Estimated by a model fitted to DFT

| crystal | symmetry | system | method | remark | result |
|---|---|---|---|---|---|
| SiC | P63mc | interstitial Nb diffusion, 4H, charge 0 | ML-predicted HSE06 | - | rate-limiting migration barrier 2.37 eV |
| hexagonal La2O3 | - | C_O-La_O complex | ML-HSE06 | - | pair binding energy at total charge +8 -0.8 eV |
| sapphire (Al2O3) | - | nearest-neighbor pair of germanium on the aluminum site and arsenic replacing an oxygen atom | ML-HSE06 | - | complex binding energy with E_F at mid-gap 1.66 eV |
| β-Ga2O3 | - | Hf_Ga substitution next to a K atom at an interstitial site | ML-HSE06 | - | binding energy associated with Hf_Ga(+1) + K_i(+1) → Hf_Ga–K_i(+2) -0.34 eV |
| wurtzite GaN | - | Na on Ga's site next to a vacancy of Ga | ML-HSE06 | - | neutral complex dissociation energy 2.47 eV |
| wurtzite AlN | P63mc | one Ca atom in place of a host Al atom with a single Sn atom replacing Al as its nearest neighbour | ML-estimated HSE06 | - | neutral binding energy 4.2 eV |
| ferroelectric orthorhombic HfO2 | - | vacancy of Hf next to interstitial Fe | ML-predicted HSE06 | shallow levels aren't counted | -2/-3 level below the conduction band minimum 2.15 eV |
| alpha-quartz SiO2 | P3221 | S on the O site next to a Sr_Si substitution | ML-estimated HSE06 | - | binding energy (positive if they attract) (S_O(0) + Sr_Si(-2) → S_O–Sr_Si(-2)) 0.79 eV |
| Hf0.5Zr0.5O2 in hafnia's polar orthorhombic form, with Hf and Zr in alternate (001) planes | - | C on Hf's site next to N on O's site | estimated HSE06 | - | energy lowering upon pairing, C_Hf(0) + N_O(+5) → C_Hf–N_O(+5) 3.76 eV |
| sinoite (Si2N2O) | - | nearest-neighbor pair of Cd at a Si site and an Al_Si substitution | estimated HSE06 | shallow levels aren't counted | thermodynamic charge transition level (-2/-3) from the valence band 3.29 eV |
| monoclinic ZrO2 | - | 1NN complex of substitutional N on the O site with the V_Zr defect | estimated HSE06 | shallow levels aren't counted | ε(-2/-3) above the valence band maximum 2.9 eV |
| diamond cubic Si | - | Ag on Si's site next to interstitial Cu | ML-predicted HSE06 | - | complex binding energy, Ag_Si(-1) + Cu_i(+1) → Ag_Si–Cu_i(0) 0.99 eV |